Surrogate-model predictions for possibly hypothetical materials (not simulated directly).

We ran ML-HSE06 with spin-orbit coupling on CaCdZn$_{2}$Te$_{4}$ [I$\bar{4}$2m] and found that its estimated band gap is 1.97 eV.
When MgIrTaO$_{6}$ [P4$_{2}$nm] is calculated with ML-DFT-HSE06, the estimated band gap is 1.63 eV.
We ran ML-DFT-HSE06 on Sc$_{4}$Hf$_{2}$C$_{5}$ [C2/m] and found that its estimated band gap is 0.00 eV.
We ran ML-DFT-HSE06 on Ca3Mg9Ta2O16 [P3c1] and found that its estimated band gap is 1.27 eV.